Estimates for ideal, clean interfaces

When Rh(111)/TiB(101) is calculated with estimated r²SCAN+rVV10 (remark: this method has passed no lab check, and failed one on pairs that react), the work of separation W_sep is 4.75 J/m2.
We ran estimated r²SCAN+rVV10 on CrB4(001) grown on SrCaSi(001) (remark: this method failed a lab check: work of separation) and found that its work of separation W_sep is 2.22 J/m2.
We ran estimated r²SCAN+rVV10 on Mo2C(010) grown on Ta2N(10-10) and found that its work of separation W_sep is 6.82 J/m2.
When TmTl(110) grown on YTaO4(001) is calculated with estimated r²SCAN+rVV10 (remark: this method failed a lab check: work of separation), the work of separation W_sep is 1.6 J/m2.